Estimates, from a fitted model

Each compound, then its ML-estimated atomic volume [Å³ per atom]
Mo0.39Ta0.61S2: 18.81
CaEu5: 46.8
Mg2TaCuO2F7: 11.66
CaFe2S4: 20.1
Ag4Bi7Te12: 31.0
DyH3C3S6: 18.14
RbTb2Ag3Se5: 25.7
La2Si3Rh2 (Cmcm, no. 63): 19.84
CuAgS2: 18.56
Sr9Sb5O5: 27.1
KTlSe2: 29.0
TbCuO2: 15.73
KNbTe3: 32.1
Sr8Cr2FeN8: 18.63
Sr5Li2W3O15: 12.59
V3Os2Sn9O9: 16.31